# Estimates from a network trained on simulations (not simulated directly)

We ran ML-r2SCAN meta-GGA on CrCoAu₂ [No. 225] and found that its interband ε2 (0.5 eV) is 48.

We ran ML-r2SCAN meta-GGA on Os₄Ni₉Pa₃Sc₁₁ [No. 59] and found that its interband ε2 (0.5 eV) is 72.

When RuLa₂S [No. 63] is calculated with ML-r2SCAN meta-GGA, the interband ε2 (0.5 eV) is 29.8.

We ran ML-r2SCAN meta-GGA on In₃GaNi₄Mg₂ [No. 115] and found that its interband ε2 (0.5 eV) is 76.

We ran ML-r2SCAN meta-GGA on La2Eu2Cu3Ir3 [Cmm2] and found that its interband ε2 (0.5 eV) is 62.

We ran ML-r2SCAN meta-GGA on Sr₃Ca₂As₁₀Pt₁₀ [No. 4] and found that its interband ε2 (0.5 eV) is 38.4.

We ran ML-r2SCAN meta-GGA on Zr3CuPd [Cmcm] and found that its interband ε2 (0.5 eV) is 85.

When Pt₄BaGe₄ [No. 87] is calculated with ML-r2SCAN meta-GGA, the interband ε2 (0.5 eV) is 26.5.

When SnNbSc [No. 129] is calculated with ML-r2SCAN meta-GGA, the interband ε2 (0.5 eV) is 34.5.

When HgAgSi₄ [No. 123] is calculated with ML-r2SCAN meta-GGA, the interband ε2 (0.5 eV) is 24.3.

When Ta2Tc3Rh [P63/mmc] is calculated with ML-r2SCAN meta-GGA, the interband ε2 (0.5 eV) is 124.

When CaPt4Sn12 [Im-3] is calculated with ML-r2SCAN meta-GGA, the interband ε2 (0.5 eV) is 134.

We ran ML-r2SCAN meta-GGA on TaCa2 [P-1] and found that its interband ε2 (0.5 eV) is 58.

We ran ML-r2SCAN meta-GGA on Rh₃ScY₂ [No. 65] and found that its interband ε2 (0.5 eV) is 72.

We ran ML-r2SCAN meta-GGA on BaAgZnSn2 [I-4m2] and found that its interband ε2 (0.5 eV) is 20.0.

When Ti3ZrIn2 [P-3m1] is calculated with ML-r2SCAN meta-GGA, the interband ε2 (0.5 eV) is 49.

When Ir₂NiCoAl₈ [No. 65] is calculated with ML-r2SCAN meta-GGA, the interband ε2 (0.5 eV) is 53.

We ran ML-r2SCAN meta-GGA on Rh4CuGa3 [Pmmm] and found that its interband ε2 (0.5 eV) is 34.2.

When Ga₂Ir₂HfZn [No. 164] is calculated with ML-r2SCAN meta-GGA, the interband ε2 (0.5 eV) is 41.1.

When InRh₄Sc₃ [No. 166] is calculated with ML-r2SCAN meta-GGA, the interband ε2 (0.5 eV) is 97.

We ran ML-r2SCAN meta-GGA on ZnHfSi [No. 194] and found that its interband ε2 (0.5 eV) is 58.

When Mn₃Ta [No. 166] is calculated with ML-r2SCAN meta-GGA, the interband ε2 (0.5 eV) is 69.

When Zn₂PdCa₃ [No. 123] is calculated with ML-r2SCAN meta-GGA, the interband ε2 (0.5 eV) is 46.

We ran ML-r2SCAN meta-GGA on La3Ge4N4 [Immm] and found that its interband ε2 (0.5 eV) is 13.1.

When PdRh₅Ti₆ [No. 71] is calculated with ML-r2SCAN meta-GGA, the interband ε2 (0.5 eV) is 83.

When Pd₄La₂SiSb₃ [No. 115] is calculated with ML-r2SCAN meta-GGA, the interband ε2 (0.5 eV) is 60.

When GaPt₃Ag₄Sr₂ [No. 115] is calculated with ML-r2SCAN meta-GGA, the interband ε2 (0.5 eV) is 62.

We ran ML-r2SCAN meta-GGA on Rh₆VNb [No. 25] and found that its interband ε2 (0.5 eV) is 81.

When FeCu₃Ca₃ [No. 63] is calculated with ML-r2SCAN meta-GGA, the interband ε2 (0.5 eV) is 77.

We ran ML-r2SCAN meta-GGA on PtIr₂Ge₄ [No. 12] and found that its interband ε2 (0.5 eV) is 23.8.

We ran ML-r2SCAN meta-GGA on Sc2CuZn5 [Cmcm] and found that its interband ε2 (0.5 eV) is 104.

When AlRh₂Ni [No. 123] is calculated with ML-r2SCAN meta-GGA, the interband ε2 (0.5 eV) is 43.8.